ML-r2SCAN gives Fe₆Mg₄MoO₁₆ (I-43m, no. 217) a sum of IR intensities of 23799 km/mol.

ML-HSE06 gives Al₄CaSc₂Se₃Te₇ (I-4m2, no. 119) a predicted E_g^dir of 1.6 eV.

ML-r2SCAN predicts that CoPdPt (Cmcm, no. 63) has a luminous transmittance of a 10 nm thick film of 17 %.

ML-r²SCAN+rVV10 predicts that La₈NiP₄Rh₃ (R3m, no. 160) has a minimum unscreened plasma frequency of 1.3 eV.

ML-r²SCAN+SOC predicts that F₄PbZn (P4/nmm, no. 129) has a spin-splitting coefficient α_CB of 0.000 eV Å.

ML-r2SCAN gives NiPd₆ (C2/m, no. 12) a largest atom-resolved magnetic moment of 1.2 Bohr magnetons.

ML-r2SCAN predicts that HoCoZn5 (P4/mmm) has a Fermi velocity v_F (rms) of 4.0 ×10⁵ m/s.

ML-r²SCAN+U gives Mg₃Mn₄O₁₂SeSi₃ (P-43n, no. 218) (300 K) an anharmonic phonon linewidth as a percentage of phonon frequency (weighted by heat capacity) of 1.3.

ML-r2SCAN gives AlO₂S₂V (R-3c, no. 167) (300 K) a wave-like tunneling share of κ_L in percent of 3.

ML-r2SCAN predicts that La₂Te₈Ti (P4/mmm, no. 123) has a bulk modulus −V(∂P/∂V) of 44 GPa.

ML-r²SCAN+rVV10 gives the Bi(0001)/CaO(001) interface (remark: this method failed a lab check) an effective work of adhesion min(W_sep, 2γ_metal) of 0.34 J/m2.

ML-r2SCAN gives Ag₁₆Ga₇In₆Sn₂ (I4mm, no. 107) a crystallographic density D_x of 8.6 g/cm3.